Predictions of a model fitted to DFT for materials that may not exist (not calculations)

Crystal & Symmetry & Case & Theory & Remark & Result \\
\hline
W(111) (Pm$\bar{3}$n) on top of MgCl$_2$(0001) (P$\bar{3}$m1) & - & - & ML-r2SCAN+rVV10 & this method failed a lab check & interface separation energy 0.40 J/m^2 \\
a-Ti$_{38}$Ge$_7$Si$_{13}$Sb$_{42}$ & - & - & ML-r2SCAN with HSE06's shift & a learned potential made the glass; this method failed a lab check & estimated optical band gap (Tauc) 1.75 eV \\
AgPt electrode on a-SiO$_2$ & - & - & ML-r2SCAN & a learned potential made the glass; this method failed a lab check & EWF 4.09 eV \\
Ag$_3$Nb electrode on a-ZrO$_2$, with 7 interfacial O atoms per nm² & - & - & ML-r2SCAN & a learned potential made the glass & unrelaxed W$_{sep}$ 3.04 J/m^2 \\
Y$_2$C(10$\bar{1}$4) (R$\bar{3}$m) contact on CaSnO$_3$(100) (Pnma) & - & - & ML-r2SCAN+rVV10 with HSE06 band edges & this method failed a lab check & Φ$_{Bn}$ -0.19 eV \\
rhombohedral Ca$_5$O$_4$S & R$\bar{3}$m & (Ca_S + S_Ca) defect complex, charge: 0 & ML-r2SCAN & - & E$_f$ (close antisite pair) 9.78 eV \\
orthorhombic ThLiCsTe$_3$ & Cmcm & - & ML-r2SCAN+rVV10 & - & estimated energy band gap 1.97 eV \\
Ti$_3$Al(10$\bar{1}$0) (P6$_3$/mmc) on top of TlBiS$_2$(10$\bar{1}$1) (R$\bar{3}$m) & - & - & ML-r2SCAN+rVV10 & this method failed a lab check & interface separation energy 2.84 J/m^2 \\